Q: What does ML-r²SCAN give for NbWCuGa3 in #186?
A: The bulk modulus is 182 GPa.

Task: estimate the ML-r²SCAN result for Ag2MgSnS4 in #111.
Answer: bulk modulus 58 GPa

Task: estimate the ML-r²SCAN result for MnFe2Cu2Pd3 in #123.
Answer: bulk modulus 162 GPa

Task: estimate the ML-r²SCAN result for Fe8OsAl6Ga9 in #2.
Answer: bulk modulus 122 GPa

Task: estimate the ML-r²SCAN result for Cs4NiPdBiGe3 in #38.
Answer: bulk modulus 16.2 GPa

Q: What does ML-r²SCAN give for KTlMoSe4 in #12?
A: The bulk modulus is 14.2 GPa.

Q: What does ML-r2SCAN+rVV10 give for C8H4N2S2 in #14?
A: The bulk modulus is 13.1 GPa.

Task: estimate the ML-r²SCAN result for Zr3Nb6In2BiN6 in #2.
Answer: bulk modulus 154 GPa